Values estimated by a neural network for real and hypothetical materials (not first-principles results).

1. a-Si0.53Ca0.47OxNy (N/(N+O) = 0.07): ML-r²SCAN with HSE06's shift (remark: a learned potential made the glass; this method failed a lab check) estimated Tauc optical gap 5.86 eV
2. amorphous Si33Se56Te11: ML-r²SCAN with HSE06's shift (remark: a learned potential made the glass; this method failed a lab check) estimated Tauc optical gap 2.14 eV
3. amorphous Ge29As11S34Se26: ML-r²SCAN with HSE06's shift (remark: a learned potential made the glass; this method failed a lab check) estimated Tauc optical gap 1.74 eV
4. amorphous Zn95Na5 oxide: ML-r²SCAN with HSE06's shift (remark: a learned potential made the glass; this method failed a lab check) estimated Tauc optical gap 2.11 eV